Estimates from a network trained on simulations

ML-r2SCAN+rVV10 gives a film of Pb(111) on Ti₅Si₃(101̄0) (remark: this method failed a lab check) a W_sep of 1.59 J/m^2.
ML-r2SCAN+rVV10 gives Tl(0001) on HfO2(111) (baddeleyite structure) (remark: this method failed a lab check) a W_sep of 0.47 J/m^2.